Surrogate-model predictions

the hexagonal AlTi4N3 (0001)/cubic Pd16S7 (110) interface was studied in ML-predicted r²SCAN+rVV10, where its W_sep equals 4.69 J/m^2.
Within ML-predicted r²SCAN+rVV10, the cubic AuZn (100)/cubic ZnSe (110) interface (remark: this method failed a lab check: work of separation) is found to have a W_sep of 0.98 J/m^2.
the cubic Bi2Ru2O7 (111)/cubic Li2Se (111) interface was studied in ML-predicted r²SCAN+rVV10 (remark: this method failed a lab check: work of separation), where its W_sep equals 0.68 J/m^2.
P63/mmc V2GaC(0001) on Cc Cu2SnS3(010) was studied in ML-predicted r²SCAN+rVV10 (remark: this method failed a lab check: work of separation), where its W_sep equals 3.51 J/m^2.
Within ML-predicted r²SCAN+rVV10, the cubic ThP (100)/cubic TbAs (100) interface is found to have a W_sep of 1.81 J/m^2.
Within ML-predicted r²SCAN+rVV10, P63/mmc Mo2GaC(10-10) on Fm-3m NaBr(110) (remark: this method failed a lab check: work of separation) is found to have a W_sep of 0.33 J/m^2.
Within ML-predicted r²SCAN+rVV10, Pm-3m YMg(110) on Fm-3m CaF2(110) (remark: this method failed a lab check: work of separation) is found to have a W_sep of 1.09 J/m^2.
P63/mmc Ta2GaC(0001) on Fm-3m TaC(100) was studied in ML-predicted r²SCAN+rVV10, where its W_sep equals 3.97 J/m^2.